Estimated by a model fitted to DFT

According to estimated r2SCAN+rVV10, SiC2N4(100)/Rb2PtCl6(110) has a work of separation (WoS) of 0.35 J/m2.

According to estimated r2SCAN+rVV10, Au(100)/SnTe(110) (remark: this method failed a lab check: work of separation) has a work of separation (WoS) of 1.24 J/m2.

According to estimated r2SCAN+rVV10, W2C(010)/LiPb(11-20) has a work of separation (WoS) of 2.52 J/m2.

At the estimated r2SCAN+rVV10 level, I4/mmm TiAl3(001) on P63mc GaN(11-20) (remark: this method failed a lab check: work of separation) shows a work of separation (WoS) of 3.05 J/m2.

At the estimated r2SCAN+rVV10 level, InTe(111)/Cu2HgSiS4(010) (remark: this method failed a lab check: work of separation) shows a work of separation (WoS) of 0.38 J/m2.

According to estimated r2SCAN+rVV10, BaPd(010)/MgV2O6(001) (remark: this method failed a lab check: work of separation) has a work of separation (WoS) of 1.39 J/m2.

At the estimated r2SCAN+rVV10 level, Zr3Al3C5(0001)/LaS(100) shows a work of separation (WoS) of 1.6 J/m2.

At the estimated r2SCAN+rVV10 level, Zr5Al3C(0001)/Ru(0001) shows a work of separation (WoS) of 4.5 J/m2.

At the estimated r2SCAN+rVV10 level, FePt(101)/SrCu2O2(100) (remark: this method failed a lab check: work of separation) shows a work of separation (WoS) of 1.37 J/m2.

At the estimated r2SCAN+rVV10 level, Pd(001) on HfO2(101) (tetragonal zirconia structure) (remark: this method failed a lab check: a work of adhesion's change between two substrates) shows an interfacial cleavage energy of 1.36 J/m2.

At the estimated r2SCAN+rVV10 level, ScB2(11-20)/AgGaSe2(101) (remark: this method failed a lab check: work of separation) shows a work of separation (WoS) of 1.55 J/m2.

According to estimated r2SCAN+rVV10, the interface between V(110) and MgB2(10−11) (remark: this method has passed no lab check, and failed one on pairs that react) has an interfacial cleavage energy of 4.37 J/m2.

At the estimated r2SCAN+rVV10 level, RuAl(111)/Nb3Pt(100) shows a work of separation (WoS) of 5.48 J/m2.

At the estimated r2SCAN+rVV10 level, Nb3Ge(110)/NbAs(103) shows a work of separation (WoS) of 3.35 J/m2.

According to estimated r2SCAN+rVV10, Nb3S4(11-20)/In(001) has a work of separation (WoS) of 0.87 J/m2.

At the estimated r2SCAN+rVV10 level, BaTiF6(10-10)/Cu2ZnGeS4(001) shows a work of separation (WoS) of 0.23 J/m2.